Values estimated by a neural network for known or invented materials (not calculations).

formula  symmetry  theory  formation energy [eV per atom]
VFeLiO4  I2_12_12_1  ML-r2SCAN+U  -2.20
ThSe  Pm-3m  ML-r2SCAN+rVV10  -1.63